a film of ZnSnAs2 (101) on Gd2BiO2 (101), lattice match 2 was studied in ML-r2SCAN+rVV10 (remark: this method failed a lab check), where its separation work equals 0.88 J/m2.
Within ML-r2SCAN, Sr3In2O6 (R-3c, #167) is found to have a G-modulus of 53 GPa.
the IrTe2/monolayer MoSSe (S side down) contact was studied in ML-r2SCAN+rVV10, where its unrelaxed separation energy per unit area equals 0.32 J/m2.
Within an ML model of a learned potential, melt-quenched amorphous gallium-silicon-selenium (11 at.% Ga, 23 at.% Si and 66 at.% Se) is found to have a specific mass of 3.48 g/cm^3.